{"compound": "Co2Pt3 intermetallic", "space_group": "I4/mmm", "method": "ML-r²SCAN", "plasma frequency [eV]": 6.64}
{"compound": "amorphous Ba34Al27Mo22Bi17 oxide", "method": "ML-r2SCAN+rVV10", "remark": "a learned potential made the glass", "Young's modulus [GPa]": 44.6}
{"compound": "barium calcium phosphide (BaCa2P2)", "space_group": "P-3m1", "system": "(20-21)-oriented surface", "method": "ML-r²SCAN", "surface energy [J/m²]": 0.63}
{"compound": "CuGaSe2(101)/CuAlS2(110) heterostructure", "method": "ML-r2SCAN+rVV10 with HSE06 band edges", "valence offset (film less substrate) [eV]": 0.62}
{"compound": "CdAlAsSe", "space_group": "R3m", "system": "(21-31) surface", "method": "ML-r²SCAN", "surface energy [J/m²]": 0.77}
{"compound": "PbSe", "space_group": "Fm-3m", "system": "substitutional Tb impurity at the Pb site", "method": "ML-r2SCAN+rVV10 with HSE06 band edges", "remark": "further charges may be stable; 4f levels left out", "transition level above valence band (+1/0) [eV]": 0.72}
{"compound": "TlCo2SiO2", "space_group": "P63/mmc", "method": "ML-r²SCAN", "formation energy [eV per atom]": -1.02}
{"compound": "crystalline Nb3TaN4–HfO2 interface", "method": "ML-r²SCAN", "remark": "a learned potential made the glass; this method failed a lab check", "effective work function [eV]": 3.96}
{"compound": "Na(110) on CaMoO4(112)", "method": "ML-r2SCAN+rVV10", "remark": "this method failed a lab check", "work of separation [J/m²]": 0.79}
{"compound": "MnY2Po2Te2", "space_group": "F-43m", "method": "ML-HSE06", "electronic permittivity": 8.1}
{"compound": "amorphous Ge23Sb9Si24Te44", "method": "ML-r2SCAN+rVV10", "remark": "a learned potential made the glass", "formation energy [eV/atom]": 0.07}
{"compound": "amorphous Ag48Sb32Se20", "method": "ML-r²SCAN", "remark": "a learned potential made the glass", "static dielectric constant": 28.7}
{"compound": "ScHf3Al8 intermetallic", "space_group": "R3m", "method": "ML-r2SCAN, quasi-harmonic to first order", "mean linear thermal expansion at 300 K by r2SCAN [10⁻⁶/K]": 9.1}
{"compound": "gallium aluminum arsenide (Ga3AlAs4)", "space_group": "P-43m", "system": "neutral arsenic vacancy defect (Vac_As), As-rich", "method": "ML-r²SCAN", "formation energy [eV]": 4.07}
{"compound": "Cs7Cu4Se8S2", "space_group": "Ima2", "method": "ML-r2SCAN+rVV10", "formation energy [eV per atom]": -0.84}
{"compound": "Lu2Sn2O7(110)/CaF2(110) heterostructure", "method": "ML-r2SCAN+rVV10 with HSE06 band edges", "valence offset (film less substrate) [eV]": 2.30}
{"compound": "Fe2B(001) on TiP2S6(100)", "method": "ML-r2SCAN+rVV10", "remark": "this method failed a lab check", "work of separation [J/m²]": 1.91}
{"compound": "monolayer PtS2 on Pd(110)", "method": "ML-r2SCAN+rVV10 with HSE06 band edges", "remark": "this method failed a lab check", "electron barrier [eV]": 1.22}
{"compound": "RuMn on amorphous HfO2", "method": "ML-r²SCAN", "remark": "a learned potential made the glass", "unrelaxed work of separation [J/m²]": 2.18}
{"compound": "cesium lead manganese chloride (CsPbMnCl6)", "space_group": "C2", "method": "ML-r2SCAN+U+rVV10", "formation energy [eV per atom]": -1.52}
{"compound": "CuPd(110)/SrMoO4(001) stack", "method": "ML-r2SCAN+rVV10 with HSE06 band edges", "electron barrier [eV]": 1.20}
{"compound": "CuZn(110) on SnO2-ended BaSnO3(001) (cubic perovskite structure)", "method": "ML-r2SCAN+rVV10", "remark": "this method failed a lab check", "work of separation [J/m²]": 1.49}
{"compound": "amorphous B65Si35 oxynitride with 56% N", "method": "ML-r2SCAN+rVV10", "remark": "a learned potential made the glass", "density [g/cm³]": 2.27}
{"compound": "1L-ZrNCl in contact with ZrSiS", "method": "ML-r2SCAN+rVV10", "unrelaxed work of separation [J/m²]": 0.24}